Values estimated by a neural network for known or invented materials:

[ML-DFT-r2SCAN] SnSi23O48 (001) surface (space group C2/m), from the bulk band edges: ionization potential = 8.26 eV
[ML-DFT-r2SCAN] CdMg7Se8 (space group F-43m), (100) surface, from the bulk band edges: ionization potential = 6.27 eV
[ML-DFT-HSE06] SrNi(WO4)2 (space group P1), (102) surface, from the bulk band edges: ionization potential = 8.27 eV
[ML-DFT-r2SCAN] NiWO4 (112) surface (space group I41/a), from the bulk band edges: ionization potential = 7.84 eV